Calculated results with some random noise added

An Al$_{Hf}$ center in HfO$_2$ (space group Pca2$_1$, no. 29) was studied in approximate HSE06 (remark: the host may rearrange around Al_Hf(+1)), where its (+1/0) CTL above the VBM equals 0.12 eV.